{"formula": "film of P42/mnm SnO2 (110) on Pnma SrCO3 (101)", "xc": "ML-r²SCAN+rVV10", "remark": "this method failed a lab check", "work of separation [J/m²]": 1.01}
{"formula": "Pr2B6Ge3", "sg": "P-62m, No. 189", "case": "Ge_B–B_Ge double antisite, charge: 0", "xc": "ML-r²SCAN", "energy to exchange two nearby atoms [eV]": 2.50}